Surrogate-model predictions

* 4H-CSi (No. 186), Fe-C pair (Fe_{i}–C_{i}): surrogate HSE E_b (C_{i}^{0} + Fe_{i}^{1+} ⇌ (C_{i}–Fe_{i})^{1+}, positive if bound) 1.76 eV
* monoclinic HfO2, K-Be pair (KHf–BeHf): ML-estimated HSE E_b (Be_{Hf}^{0} + K_{Hf}^{0} ⇌ (Be_{Hf}–K_{Hf})^{0}, positive if bound) 2.51 eV